Q: What does an ML model of an optimally tuned hybrid with spin-orbit coupling give for Cs3Lu2Mg2F13 [#4]?
A: The predicted band-gap energy is 10.93 eV.

Task: estimate the ML-G0W0 with spin-orbit coupling result for Cd4Te3S [#156].
Answer: predicted band-gap energy 1.08 eV

Task: estimate the ML-HSE06 result for Sr2PtHfO6 [#12].
Answer: predicted band-gap energy 3.44 eV

Task: estimate the ML-HSE06 result for AgPbF4 [#140].
Answer: predicted band-gap energy 2.12 eV

Task: estimate the ML-HSE06 result for K2UNp2Se6 [#12].
Answer: predicted band-gap energy 1.72 eV

Q: What does ML-HSE06 give for MgPtAl [F-43m]?
A: The predicted band-gap energy is 0.00 eV.

Q: What does ML-HSE06 give for Y3Zr9Pt9Au3Sb14Mg2 [#146]?
A: The predicted band-gap energy is 1.06 eV.

Task: estimate the ML-HSE06 result for lithium bisulfate (LiHSO4) [#64].
Answer: predicted band-gap energy 8.20 eV